Machine-learning estimates, not calculations

Formula	Symmetry	Case	Method	Result
cubic diamond (C)	-	Zn_C substitutional defect directly beside Al at a site normally held by C	ML-predicted HSE06	association energy for Al_C(+1) + Zn_C(+1) → Al_C–Zn_C(+2) 3.97 eV
β-Ga2O3	C2/m	Li on the Ga site paired with Na on the Ga site	ML-HSE06	binding energy (Fermi level at mid-gap) -0.25 eV
bulk 2H-WSe2	-	1NN complex of one La atom in place of a host W atom with the Br-on-Se substitution	ML-predicted HSE06	charge-neutral pair binding energy 1.87 eV
rhombohedral LaAlO3	R-3c	Si substituting for Al immediately neighbouring Zr substituting for Al	surrogate HSE06	Fermi-level-dependent binding energy at mid-gap -0.02 eV
cubic In2O3	-	Ca on In's site next to interstitial N	ML-predicted HSE06	binding energy (attraction positive) for Ca_In(-1) + N_i(0) → Ca_In–N_i(-1) 0.38 eV
rutile TiO2	-	nearest-neighbour pair of a single H interstitial and Cu at an interstitial site	ML-predicted HSE06	equilibrium binding energy at mid-gap 0.14 eV
zinc-blende ZnSe	F-43m	complex of Ge replacing a Zn atom and a Sr atom occupying a Zn site	ML-HSE06	energy lowering upon pairing, Ge_Zn(+2) + Sr_Zn(0) → Ge_Zn–Sr_Zn(+2) 0.17 eV
CaF2	Fm-3m	one Cl atom in place of a host F atom in the first coordination shell of Te on the F sublattice	surrogate HSE06	charge-conserving binding energy for Cl_F(0) + Te_F(+3) → Cl_F–Te_F(+3) 1.83 eV
Hf0.5Zr0.5O2 in hafnia's polar orthorhombic form, with Hf and Zr in alternate (001) planes	-	Se-on-O substitution immediately neighbouring Mg occupying one Zr site	ML-HSE06	complex binding energy with E_F at the conduction band's bottom 0.38 eV
wurtzite GaN	-	interstitial Co beside Ti in place of one Ga atom	estimated HSE06	binding energy in the neutral charge state 0.44 eV
θ-Al2O3	-	interstitial cobalt paired with interstitial fluorine	surrogate HSE06	fixed-charge binding energy (q = 0) 0.89 eV
monoclinic HfO2	P21/c	nearest-neighbor pair of Sn replacing a Hf atom and substitutional Se on the O sublattice	ML-estimated HSE06	stabilization energy of the pair in Se_O(+8) + Sn_Hf(0) → Se_O–Sn_Hf(+8) -0.03 eV
monoclinic ZrO2	-	Ga substituting for Zr and Li at an interstitial site on neighbouring sites	ML-estimated HSE06	reaction energy gain for Ga_Zr(-1) + Li_i(+1) → Ga_Zr–Li_i(0) 0.84 eV
zinc-blende InP	-	N interstitial with Ti at a site normally held by In as its nearest neighbour	ML-predicted HSE06	pair binding energy at total charge +2 0.07 eV
quartz-type GeO2	-	Mo-on-Ge substitution with the N interstitial as its nearest neighbour	ML-estimated HSE06	binding energy (positive if they attract) (Mo_Ge(+2) + N_i(+1) → Mo_Ge–N_i(+3)) -1.18 eV
c-BN	-	nearest-neighbor pair of Ti in place of one B atom and La at a B site	estimated HSE06	equilibrium binding energy at the conduction band's bottom 0.82 eV
silicon	-	Cl_Si substitutional defect paired with an extra F atom between lattice sites at nearest-neighbour distance	estimated HSE06	E_B (neutral) 2.43 eV
α-quartz SiO2	-	Te at a site normally held by O next to a vacant Si site	ML-estimated HSE06	binding energy of the complex formed via Te_O(0) + v_Si(-2) → Te_O–v_Si(-2) 5.91 eV
SiGe, ordered as zinc blende (the real alloy is random)	-	complex of Sn occupying one Ge site and Pt at a site normally held by Ge at nearest-neighbour separation	ML-estimated HSE06	binding energy (positive if they attract) (Pt_Ge(+1) + Sn_Ge(0) → Pt_Ge–Sn_Ge(+1)) 0.09 eV
β-Si3N4	-	Cd at a Si site paired with Li at a Si site	ML-estimated HSE06	binding energy when E_F lies at the valence band's top 1.68 eV
HfSiO4	I41/amd	K_Hf-Mn_i pair	ML-predicted HSE06	binding energy (positive if they attract) (between neutral defects) 8.07 eV
molybdenite (MoS2)	P63/mmc	S on Mo's site next to interstitial Ni	ML-HSE06	reaction energy gain for S_Mo(-1) + Ni_i(0) → S_Mo–Ni_i(-1) 1.03 eV
zinc-blende GaAs	F-43m	complex of Te substituting for As and Si at a site normally held by As at nearest-neighbour separation	ML-HSE06	binding energy of the neutral pair 1.63 eV
bixbyite Y2O3	-	S_O-W_Y complex	surrogate HSE06	charge-neutral pair binding energy 1 eV